A fitted model's guesses for known or invented materials:

When β-AlIn0.25Ga0.75O3/β-Al0.5In0.5GaO3 on β-In0.25Ga1.75O3(010) is calculated with an ML model of a dielectric-dependent hybrid + SOC (remark: this method failed a lab check), the VBO (β-AlIn0.25Ga0.75O3 − β-Al0.5In0.5GaO3) is -0.3 eV.
When β-Al1.5In0.25Ga0.25O3/β-Al1.25In0.25Ga0.5O3 on β-Al0.25In0.25Ga1.5O3(010) is calculated with an ML model of a dielectric-dependent hybrid + SOC (remark: this method failed a lab check), the VBO (β-Al1.5In0.25Ga0.25O3 − β-Al1.25In0.25Ga0.5O3) is -0.1 eV.
When the β-Al0.75Ga1.25O3–β-AlGaO3 heterointerface (substrate: β-Al0.5Ga1.5O3(010)) is calculated with an ML model of a dielectric-dependent hybrid + SOC (remark: this method failed a lab check), the VBO (β-Al0.75Ga1.25O3 − β-AlGaO3) is 0.0 eV.
When Sr0.5Ca0.5SnO3/Ca0.5Pb0.5SnO3 on SrTiO3(001) is calculated with an ML model of a dielectric-dependent hybrid + SOC (remark: this method failed a lab check), the VBO (Sr0.5Ca0.5SnO3 − Ca0.5Pb0.5SnO3) is -1.6 eV.
When the PbTiO3–AgTa0.5Sb0.5O3 heterointerface (substrate: LSAT(001)) is calculated with an ML model of a dielectric-dependent hybrid + SOC (remark: this method failed a lab check), the VBO (PbTiO3 − AgTa0.5Sb0.5O3) is 0.9 eV.
When the Ba0.5Pb0.5Hf0.5Ti0.5O3–NaTaO3 heterointerface (substrate: Ba0.5Pb0.5Hf0.5Ti0.5O3(001)) is calculated with an ML model of a dielectric-dependent hybrid + SOC (remark: this method failed a lab check), the VBO (Ba0.5Pb0.5Hf0.5Ti0.5O3 − NaTaO3) is 0.5 eV.
We ran an ML model of a dielectric-dependent hybrid + SOC on the β-Al1.25In0.5Ga0.25O3–β-Al0.75In0.25GaO3 heterointerface (substrate: β-AlGaO3(010)) (remark: this method failed a lab check) and found that its VBO (β-Al1.25In0.5Ga0.25O3 − β-Al0.75In0.25GaO3) is -0.1 eV.
We ran an ML model of a dielectric-dependent hybrid + SOC on the β-Al1.25In0.25Ga0.5O3–β-AlIn0.5Ga0.5O3 heterointerface (substrate: β-AlGaO3(010)) (remark: this method failed a lab check) and found that its VBO (β-Al1.25In0.25Ga0.5O3 − β-AlIn0.5Ga0.5O3) is -0.1 eV.
When the LaAlO3–PbTiO3 heterointerface (substrate: KTaO3(001)) is calculated with an ML model of a dielectric-dependent hybrid + SOC (remark: this method failed a lab check), the VBO (LaAlO3 − PbTiO3) is -1.1 eV.
When the β-Al0.5In0.25Ga1.25O3–β-Al1.25In0.5Ga0.25O3 heterointerface (substrate: β-Al0.5In0.25Ga1.25O3(−201)) is calculated with an ML model of a dielectric-dependent hybrid + SOC (remark: this method failed a lab check), the VBO (β-Al0.5In0.25Ga1.25O3 − β-Al1.25In0.5Ga0.25O3) is 0.1 eV.
When the BaSn0.5Ti0.5O3–LaAl0.75Sc0.25O3 heterointerface (substrate: NaTa0.75Nb0.25O3(001)) is calculated with an ML model of a dielectric-dependent hybrid + SOC (remark: this method failed a lab check), the VBO (BaSn0.5Ti0.5O3 − LaAl0.75Sc0.25O3) is -0.3 eV.
We ran an ML model of a dielectric-dependent hybrid + SOC on the SrSn0.75Ti0.25O3–Ba0.5Sr0.5ZrO3 heterointerface (substrate: KTaO3(001)) (remark: this method failed a lab check) and found that its VBO (SrSn0.75Ti0.25O3 − Ba0.5Sr0.5ZrO3) is 0.0 eV.
We ran an ML model of a dielectric-dependent hybrid + SOC on the β-Al1.5In0.5O3–β-Al0.75In0.5Ga0.75O3 heterointerface (substrate: β-Al0.25In0.25Ga1.5O3(−201)) (remark: this method failed a lab check) and found that its VBO (β-Al1.5In0.5O3 − β-Al0.75In0.5Ga0.75O3) is -0.4 eV.
We ran an ML model of a dielectric-dependent hybrid + SOC on the PbZrO3–YInO3 heterointerface (substrate: PrScO3(001)) (remark: this method failed a lab check) and found that its VBO (PbZrO3 − YInO3) is 0.7 eV.
We ran an ML model of a dielectric-dependent hybrid + SOC on the K0.5Ag0.5NbO3–YInO3 heterointerface (substrate: Ba0.5Sr0.5TiO3(001)) (remark: this method failed a lab check) and found that its VBO (K0.5Ag0.5NbO3 − YInO3) is 0.3 eV.
We ran an ML model of a dielectric-dependent hybrid + SOC on β-In0.5Ga1.5O3/β-AlIn0.25Ga0.75O3 on β-Al0.75In0.25GaO3(001) (remark: this method failed a lab check) and found that its VBO (β-In0.5Ga1.5O3 − β-AlIn0.25Ga0.75O3) is 0.3 eV.